formula; space group; method; result
La2Al2CoIr; P312; ML-r²SCAN; −Re(ε)/Im(ε) at a wavelength of 633 nm 0.06
trigonal strontium iodide; P-3m1, #164; ML-r²SCAN shifted to the HSE06 gap + spin-orbit coupling; n(589 nm) 1.95
rhombohedral La3Rh2; R-3c, #167; ML-r²SCAN; minimum plasma energy ħω_p 2.33 eV
hexagonal Sc2Ni3Si; P63/mmc, #194; ML-r²SCAN; interband ε_2 averaged over 800–2500 nm 40.3